Estimates for ideal, clean interfaces

We ran surrogate r2SCAN+rVV10 on PtSb (10$\bar{1}$0) on Pd (100) and found that its work of separation per unit area is 2.79 J m-2. When CoSi$_{2}$ (111) on SnWO$_{4}$ (010) is calculated with surrogate r2SCAN+rVV10 (remark: this method failed a lab check: work of separation), the work of separation per unit area is 0.53 J m-2. We ran surrogate r2SCAN+rVV10 on P4/mbm V3B2(100) on P6/mmm YCu5(11-21) and found that its work of separation per unit area is 3.84 J m-2. We ran surrogate r2SCAN+rVV10 on VH$_{2}$ (111) on Ru (0001) and found that its work of separation per unit area is 4.02 J m-2. We ran surrogate r2SCAN+rVV10 on P6/mmm NbAu2(11-20) on F-43m CdSe(100) (remark: this method failed a lab check: work of separation) and found that its work of separation per unit area is 2.02 J m-2. When Pd (110) on CsAgO (110) is calculated with surrogate r2SCAN+rVV10 (remark: this method failed a lab check: work of separation), the work of separation per unit area is 1.08 J m-2. We ran surrogate r2SCAN+rVV10 on the sinoite-type Si$_{2}$N$_{2}$O (010)–Ni (001) interface (remark: this method failed its lab check) and found that its interface separation energy is 2.63 J m-2. When TiSe (10$\bar{1}$0) on Ho$_{2}$O$_{2}$Se (01$\bar{1}$1) is calculated with surrogate r2SCAN+rVV10 (remark: this method failed a lab check: work of separation), the work of separation per unit area is 0.78 J m-2. When Mo$_{2}$B (101) on MoB (001) is calculated with surrogate r2SCAN+rVV10, the work of separation per unit area is 4.97 J m-2. We ran surrogate r2SCAN+rVV10 on Co$_{2}$FeSi (110) on CdTe (100) (remark: this method failed a lab check: work of separation) and found that its work of separation per unit area is 1.41 J m-2. We ran surrogate r2SCAN+rVV10 on Pm-3m PdCu3(100) on P63/mmc Ti3AlC2(0001) and found that its work of separation per unit area is 4.64 J m-2. When TiIr$_{3}$ (110) on Sb$_{2}$S$_{3}$ (101) is calculated with surrogate r2SCAN+rVV10 (remark: this method failed a lab check: work of separation), the work of separation per unit area is 2.84 J m-2.